Estimates, from a fitted model

# ML-estimated band gap [electron-volts]; ML-estimated formation enthalpy [eV atom⁻¹]; ML-estimated highest optical phonon frequency [cm^-1]; ML-estimated bulk modulus B [gigapascals]
Sn0.6Ge0.4O2 is 3.93, -1.98, 840, 220
cesium tetrathioarsenate is 3.04, -1.10, 440, 15.8
(NH4)2Cd2(SeO4)3 is 4.71, -0.92, 2300, 29.3
NaYbTe0.4Se1.6 is 1.66, -1.70, 190, 43.9
InYS3 (indium yttrium sulfide) is 2.13, -1.54, 350, 59
La0.23Sr0.77P2 is 1.13, -0.97, 440, 49.4
GdB(SbS4)2 is 2.04, -0.69, 710, 31.1
Ga1.99B0.01O3 (C2/m) is 4.83, -2.27, 800, 184
Mn0.76Zn0.24SnN2 (manganese zinc tin nitride) is 1.56, -0.22, 700, 149
SeSrO2 is 3.04, -2.07, 680, 52
AlSnTe (aluminum tin telluride) is 1.24, -0.37, 360, 29.1
Mn3S3O10 is 5.45, -1.77, 1100, 64
Nd4Eu(SbS5)2 is 1.35, -1.79, 330, 64
KLa0.95Y0.05S2 (potassium lanthanum yttrium sulfide) is 3.75, -2.16, 250, 40.4
Zn0.87Mg0.13Te (zinc magnesium telluride) is 2.40, -0.66, 270, 48.6
Eu3Si0.01Ag2Ge1.99Se8 is 2.00, -1.12, 260, 40.1